| Compound | Functional | Remark | Result |
|---|---|---|---|
| ML tin disulfide contacted by copper(111) | ML-r2SCAN+rVV10 with HSE06 band edges | this method failed a lab check | electron barrier 0.3 eV |
| Re(0001) on LiGaO2(010) (β-NaFeO2 structure) | ML-r2SCAN+rVV10 | this method failed a lab check | work of separation 1.7 J/m² |